According to ML-DFT (r2SCAN), ZnCd3C2N4O2 [C2/c] has a hole effective mass mh* of 1.47 m0.

At the ML-r2SCAN+rVV10 level, Rb3Y2Cd4SnBi [Pmc2_1] shows a rigidity modulus of 13.8 GPa.

At the ML-DFT (r2SCAN) level, PbFe2O4 [P6322] shows a predicted bandgap of 2.35 eV.

According to ML-r2SCAN+rVV10, Bi2Cr5O18 [P1] has an electron effective mass of 6.8 m0.

At the ML-r2SCAN+rVV10 level, amorphous Ta–Al–Ti–O (20.5 at.% Ta, 9.4 at.% Al, 1.6 at.% Ti and 68.5 at.% O) (remark: a learned potential made the glass) shows a density of 6.45 g/cm³.

According to ML-r2SCAN+rVV10 with HSE06 band edges, cubic ScAs(100) on an orthorhombic BaSiN2(010) substrate (remark: this method failed a lab check) has an n-type Schottky barrier height of 3.86 eV.

According to ML-r2SCAN+rVV10, amorphous Ta58Ba42 oxide (remark: a learned potential made the glass) has a Young's modulus of 57 GPa.

According to ML-DFT (r2SCAN), Ta2Co3Pd3 [P4mm] has a rigidity modulus of 92 GPa.

According to ML-r2SCAN+rVV10 with HSE06 band edges, the point defect S_Mg in ordered MgTe0.875S0.125 [F-43m] (in the growth that favours it most) (remark: further charges may be stable) has a formation energy ΔEf with the Fermi level at the center of the bandgap of 2.61 eV.

According to ML-HSE06 on a learned potential's paths, As migration by the interstitial mechanism in In2SbAs [P-4m2] (path: the easiest) has a migration energy barrier of 0.70 eV.

According to an ML model of the study of adsorption in HSE06 (starting from r2SCAN's structures), RaAg2SnS4(011) surface [Ama2] has an energy of adsorption of H2O from the Heyd–Scuseria–Ernzerhof (HSE06) functional of -0.68 eV.

According to ML-DFT (r2SCAN), Tc3Pt on amorphous Al2O3 (remark: a learned potential made the glass; this method failed a lab check) has an effective gate work function φm,eff of 4.53 eV.

According to ML-r2SCAN with HSE06 band edges, the interface between PdIn and O-terminated diamond(110) (remark: this method failed a lab check) has an n-type Schottky barrier height of 3.70 eV.

According to ML-r2SCAN+rVV10 with HSE06 band edges, the Pb(110)–single-layer antimonene interface (remark: this method failed a lab check) has an n-type Schottky barrier height of 0.64 eV.

According to ML-DFT (r2SCAN), LiY2GaO(100) surface [P4/mmm] has a surface energy γ of 1.26 J m⁻².

According to ML-DFT (r2SCAN), ZnSc2(SeO3)4 [Pc] has a hole effective mass mh* of 6.7 m0.